Surrogate-model predictions

ML-estimated hybrid DFT (HSE06) predicts that Li_i–S_C in cubic carbon (Fd-3m) has a pairing energy ((S_C–Li_i)⁰ formed from S_C⁰ + Li_i⁰, > 0 is attractive) of 2.78 eV.
ML-predicted hybrid DFT (HSE06) predicts that Co_i–Zr_In in bixbyite indium(III) oxide has a pairing energy (neutral pair from neutral constituents, > 0 is attractive) of -0.41 eV.
surrogate hybrid DFT (HSE06) predicts that C_i–Va_La in A-type lanthana has a pairing energy ((Va_La–C_i)⁻ formed from Va_La³⁻ + C_i²⁺, > 0 is attractive) of 3.08 eV.
ML-estimated hybrid DFT (HSE06) gives Mn_i–Mn_i in diamond cubic silicon (Fd-3m) a pairing energy (Fermi energy at the conduction band edge, > 0 is attractive) of 1.13 eV.
estimated hybrid DFT (HSE06) predicts that K_Y–F_O in cubic yttria has a pairing energy ((F_O–K_Y)⁺ formed from F_O⁺ + K_Y⁰, > 0 is attractive) of 0.69 eV.
ML-predicted hybrid DFT (HSE06) gives migration of the As_Te–Va_Te pair in zinc blende ZnTe (singly positive) a migration barrier of 1.55 eV.
ML-estimated hybrid DFT (HSE06) gives Cr_i–Sc_Mg in rock salt magnesium oxide a pairing energy (neutral pair from neutral constituents, > 0 is attractive) of 0.76 eV.
ML-hybrid DFT (HSE06) predicts that migration of the As_Zn–Va_Zn pair in zinc blende ZnS (singly positive) has a migration barrier of 2.16 eV.
ML-predicted hybrid DFT (HSE06) predicts that Ta_Ga–Hf_Ga in β-gallium(III) oxide (remark: shallow levels aren't counted) has a transition level ε(2+/+) measured from the VBM of 3.41 eV.
ML-estimated hybrid DFT (HSE06) predicts that Ni_Si–C_Si in 4H-silicon carbide has a pairing energy ((C_Si–Ni_Si)⁰ formed from C_Si⁰ + Ni_Si⁰, > 0 is attractive) of 0.32 eV.
ML-hybrid DFT (HSE06) predicts that Co_i–S_F in fluorite calcium fluoride (remark: shallow levels aren't counted) has a transition level ε(5+/4+) measured from the VBM of 1.62 eV.
ML-estimated hybrid DFT (HSE06) predicts that O_i–Be_Al in sapphire (aluminum oxide) has a pairing energy (Fermi energy at mid-gap, > 0 is attractive) of 0.65 eV.
surrogate DFT (r2SCAN) predicts that Cr interstitial migration in orthorhombic yttrium fluoride (net charge 0) has a migration barrier of 0.71 eV.
estimated hybrid DFT (HSE06) predicts that Si on N's site next to interstitial K in β-Si3N4 (P63/m) has a pairing energy (Fermi energy at the valence band edge, > 0 is attractive) of -0.68 eV.
ML-hybrid DFT (HSE06) gives N_O–Be_Zn in monoclinic IGZO (P2/m) (ordered alloy) a pairing energy ((Be_Zn–N_O)⁰ formed from Be_Zn⁰ + N_O⁰, > 0 is attractive) of -0.01 eV.
ML-hybrid DFT (HSE06) predicts that Sn_Hf–Re_Hf in baddeleyite-type hafnia has a pairing energy ((Re_Hf–Sn_Hf)⁺ formed from Re_Hf⁺ + Sn_Hf⁰, > 0 is attractive) of 0.07 eV.
estimated hybrid DFT (HSE06) gives Co_i–Mo_Si in sinoite (disilicon dinitride oxide) (remark: shallow levels aren't counted) a transition level ε(+/0) measured down from the CBM of 3.09 eV.
estimated hybrid DFT (HSE06) predicts that Li_i–Re_Mo in molybdenite (molybdenum disulphide) (P6_3/mmc) (remark: shallow levels aren't counted) has a transition level ε(2+/+) measured from the VBM of 0.57 eV.
estimated DFT (r2SCAN) gives Hf interstitial migration in zinc blende gallium antimonide (singly positive) a migration barrier of 1.61 eV.
estimated hybrid DFT (HSE06) predicts that Zr_Sn–Y_Sn in romarchite (tin monoxide) has a pairing energy (Fermi energy at mid-gap, > 0 is attractive) of 0.02 eV.
ML-predicted hybrid DFT (HSE06) predicts that C on B's site next to Se on N's site in BN (F-43m) has a pairing energy (neutral pair from neutral constituents, > 0 is attractive) of 3.33 eV.
ML-hybrid DFT (HSE06) gives Ge_i–Ti_Ge in quartz-type germania (remark: shallow levels aren't counted) a transition level ε(2+/0) measured down from the CBM of 1.65 eV.
surrogate DFT (r2SCAN) predicts that P interstitial migration in zinc blende aluminum arsenide (singly negative) has a migration barrier of 0.9 eV.
ML-estimated hybrid DFT (HSE06) gives Na_Zr–C_O in monoclinic ordered Hf0.5Zr0.5O2 (Pc) (ordered alloy) a pairing energy (Fermi energy at mid-gap, > 0 is attractive) of 3.33 eV.